ML-r2SCAN gives the (110) facet of SnTeO₅ in C2/c, no. 15 a surface energy of 1.09 J/m2.